Surrogate-model predictions

| Formula | System | Functional | Energy gain upon Al_Si(0) + Al_Si(0) → Al_Si–Al_Si(0) [eV] |
|---|---|---|---|
| 4H-SiC | complex of aluminum replacing a silicon atom and an Al_Si substitution | estimated HSE06 | 0.23 |